Cr3Ga/CdTe(110) Schottky contact / ML-r2SCAN with HSE06 band edges (remark: this method failed a lab check) / Schottky barrier to the conduction band: 0.06 eV
La4Rh3 on Ge(111) / ML-r2SCAN with HSE06 band edges (remark: this method failed a lab check) / Schottky barrier to the conduction band: 0.42 eV
NiSi/Ge(111) Schottky contact / ML-r2SCAN with HSE06 band edges (remark: this method failed a lab check) / Schottky barrier to the conduction band: 0.62 eV
PdZn/AlGaN2(0001) Schottky contact / ML-r2SCAN with HSE06 band edges (remark: this method failed a lab check) / Schottky barrier to the conduction band: 1.94 eV